Surrogate-model predictions for possibly hypothetical materials.

With ML-r2SCAN+U, we obtain for Co2CO4 (Imma) (remark: without LO-TO splitting) a highest zone-center phonon frequency of 1514 cm⁻¹.